Rough figures, taken from calculations and perturbed at random.

The approximate r²SCAN value of the metastable transition level above valence band (+4/+3) for the (Hᵢ–C_O) defect complex in c-indium oxide (remark: the host may rearrange around C_O–H_i(+3)) is about 0.69 eV.
For reference, the approximate r²SCAN metastable transition level above valence band (-3/-4) for the (Ge_Al–Ge_Al) defect complex in alpha-alumina (remark: some electrons of Ge_Al–Ge_Al(-4) may be the host's own) is 6.99 eV.
Property: binding energy (positive if they attract) (between neutral defects); system: the (Si_La–Hf_La) defect complex in A-type lanthanum oxide (remark: the host may rearrange around Hf_La–Si_La(0); a level of Hf_La(0) may be missing); approximate HSE value: about 0.79 eV.
According to approximate HSE, the transition level above valence band (0/-2) for Cd vacancy in zinc-blende CdTe (F-43m) equals 0.48 eV.
The approximate HSE transition level above valence band (0/-2) for Al on Hf's site next to interstitial Cu in monoclinic HfO2 (P21/c) is 5.53 eV.
Approximate HSE predicts the binding energy (positive if they attract) (between neutral defects) for the (Y_Hf–Y_Hf) defect complex in hafnium silicate (HfSiO₄) (I4₁/amd, #141) to be about 0.14 eV.
According to approximate HSE, the metastable transition level above valence band (-1/-2) for F on O's site next to Ge on La's site in hexagonal La2O3 (P-3m1) (remark: the host may rearrange around F_O–Ge_La(-2)) equals 3.69 eV.
The entry for C for Si in the film (site 12, with 8 Ti and 1 Si as neighbours) at a contact of amorphous Ti0.50Si0.50 on Si, sample 18 records the approximate r²SCAN (Ansatz, on VASP's structure, force limit: 0.01) segregation energy from the bulk as 0.53 eV.
